Machine-learning estimates, not calculations

Calculations on Cc Ga2Se3 (010) on Ama2 Sr2GeSe4 (100) with surrogate r²SCAN+rVV10 yield a work of separation per unit area of 0.9 J/m^2. With surrogate r²SCAN+rVV10, we obtain for I4/m Ga2Te5 (100) on P-3m1 MgBr2 (0001) a work of separation per unit area of 0.17 J/m^2. With surrogate r²SCAN+rVV10, we obtain for P-3m1 TiTe2(0001) on I-42d SiO2(100) (remark: this method failed a lab check: work of separation) a work of separation per unit area of 0.33 J/m^2. With surrogate r²SCAN+rVV10, we obtain for Pm-3m LuMg(100) on P63/mmc Dy(10-11) a work of separation per unit area of 2.1 J/m^2. With surrogate r²SCAN+rVV10, we obtain for Pm-3m Ni3Si (110) on Fm-3m AgCl (110) (remark: this method failed a lab check: work of separation) a work of separation per unit area of 1.95 J/m^2. Calculations on R-3 SbI3 (01-12) on P63mc CuI (0001)B with surrogate r²SCAN+rVV10 yield a work of separation per unit area of 0.19 J/m^2. With surrogate r²SCAN+rVV10, we obtain for Pm-3m PrHg (110) on P63/mmc Ru (0001) a work of separation per unit area of 3.3 J/m^2. Calculations on Fm-3m InTe (111) on Fd-3m Si (111) with surrogate r²SCAN+rVV10 (remark: this method failed a lab check: work of separation) yield a work of separation per unit area of 1.66 J/m^2. Calculations on Im-3m V (110) on I-42d CuInTe2 (110) with surrogate r²SCAN+rVV10 (remark: this method failed a lab check: work of separation) yield a work of separation per unit area of 2.23 J/m^2. With surrogate r²SCAN+rVV10, we obtain for C2/m BaBiO3 (10-1) on R-3m B6P (10-11) a work of separation per unit area of 3.65 J/m^2. Calculations on Pnma ZrGe (001) on P-62m CaAgP (0001) with surrogate r²SCAN+rVV10 (remark: this method failed a lab check: work of separation) yield a work of separation per unit area of 1.39 J/m^2. With surrogate r²SCAN+rVV10, we obtain for P-3m1 Ta2C (10-10) on Cmcm Nb2B3 (010) a work of separation per unit area of 5.47 J/m^2.